Rough figures, taken from calculations and perturbed at random.

Entry for sulfur interstitial migration in anatase titania (doubly positive): approximate r2SCAN meta-GGA E_mig for 3D diffusion = 0.88 eV.
For the segregation energy from bulk Ge of Tl in place of Ge or Si at the interface of Ge on Si(110) (1.59×10¹⁴ per cm²), approximate HSE06 hybrid DFT yields 0.1 eV.
Within the approximate r²SCAN+rVV10 with HSE06 band edges approximation, the conduction band offset ΔEc (positive if lower in Mo0.25W0.75Te2) for MoSSe on Mo0.25W0.75Te2 takes the value 0.19 eV.
For a MgTe/HgZnTe (Hg content 62.5%) heterostructure, pseudomorphic on CdTe(001), approximate HSE06 with spin–orbit coupling gives the conduction band offset ΔEc (positive if lower in MgTe) as about -1.3 eV.
Approximate PBE0 trap level Et − Ev (-2/-1) for a carbon–titanium defect pair (C_Si–Ti_Si) in β-silicon nitride: about 4.95 eV.
What does approximate r2SCAN meta-GGA give for the dopant energy on the As sublattice deep inside In0.5Ga0.5As, relative to the primary interface site of S incorporated on the As sublattice at the In0.5Al0.5As-on-In0.5Ga0.5As(001) interface (areal density 1.44 × 10¹⁴ cm⁻²)? about 0.1 eV.
